Q: What does ML-r²SCAN+rVV10 give for the Ag (001)/SiC (10−10) (4H structure) interface (remark: this method failed a lab check)?
A: The interface separation energy is 2.1 J m-2.

Q: What does ML-HSEsol give for HfGe (F-43m)?
A: The predicted VBM–CBM gap is 0.8 eV.

Task: estimate the ML-r²SCAN+rVV10 result for TlAgSr2Br6 (R3, rhombohedral).
Answer: effective hole mass 3.0 m0

Task: estimate the ML-r²SCAN on a learned potential's paths result for vacancy-mediated oxygen self-diffusion in K2PbZnO4 (P2/c, monoclinic) (ion charge: -2, path: the easiest).
Answer: activation barrier for hopping 0.7 eV

Task: estimate the ML-r2SCAN meta-GGA result for ordered Zn0.25Cd0.75Te (P-4m2, tetragonal) (temperature: 300).
Answer: r2SCAN-BTE orientationally averaged lattice thermal conductivity at 300 K in the isotopically pure limit 5 W/mK

Q: What does ML-r²SCAN+rVV10 give for amorphous B75H25 at 2.182 g/cm³ (remark: a learned potential made the glass)?
A: The modulus of elasticity in tension is 291 GPa.

Task: estimate the ML-r²SCAN+rVV10 with HSE06 band edges result for the LiCl (100) (Fm-3m)/CdSe (110) (F-43m) heterojunction.
Answer: VBO (film relative to the substrate) -2.0 eV

Task: estimate the ML-r²SCAN+D3 result for amorphous Ge10Al12Se78 (remark: a learned potential made the glass).
Answer: formation energy E_f -0.2 eV atom⁻¹

Q: What does ML-r2SCAN meta-GGA give for La3Mg6Ag8SnRh6(1 0 0) surface (Immm, orthorhombic)?
A: The WF is 3.8 eV.

Q: What does ML-r²SCAN+rVV10 give for P6/mmm ZrB2(10-11) on P6/mmm MgB2(0001), fit 3 (remark: this method failed a lab check)?
A: The work of separation per unit area is 4.6 J m-2.

Task: estimate the ML-r2SCAN meta-GGA result for ZrFe2AgAs2 (Pmn21).
Answer: bare plasma frequency ωpl 1.3 eV

Q: What does ML-r2SCAN meta-GGA give for ordered InGa0.5Al0.5O3(2 2 -1) surface (Cm, monoclinic)?
A: The surface energy γ is 1.2 J m-2.

Task: estimate the ML-r2SCAN meta-GGA result for Li20Ga5Cu3Ag2Se20 (Cmm2, orthorhombic).
Answer: electronic contribution to the dielectric constant from r2SCAN 5.4

Task: estimate the ML-r²SCAN+rVV10 result for Ba2Hf3S8 (C2/m, monoclinic).
Answer: conduction-band effective mass 0.9 m0

Q: What does ML-HSE06 hybrid DFT give for Na2OsF7 (P-1)?
A: The predicted VBM–CBM gap is 3.4 eV.

Q: What does ML-r2SCAN meta-GGA give for CaNi3PtB (P6/mmm, hexagonal)?
A: The predicted VBM–CBM gap is 0.0 eV.